Neural-network predictions for real and hypothetical materials (not calculations)

Calculations on Rb₄SrSb₂ in R3̄m, No. 166 with ML-r2SCAN+rVV10 yield a conduction-band effective mass of 0.213 m₀. With ML-r2SCAN+rVV10, we obtain for NaSi₆C₉I₄O₂₀ in Cc, No. 9 a conduction-band effective mass of 15.6 m₀. With ML-r2SCAN+rVV10, we obtain for KAlP₂S₇ in C2, No. 5 a conduction-band effective mass of 1.29 m₀. With ML-r2SCAN+rVV10, we obtain for CsBi₂Cl₇ in Cmmm, No. 65 a conduction-band effective mass of 0.36 m₀.